Estimated by a model fitted to DFT

compound  symmetry  system  theory  binding energy E_b for As_F⁴⁺ + Mo_Ca²⁺ → (As_F-Mo_Ca)⁶⁺ (> 0 is attractive) [eV]
CaF2  Fm-3m  As on F's site next to Mo on Ca's site  ML-estimated DFT-HSE06  -1.51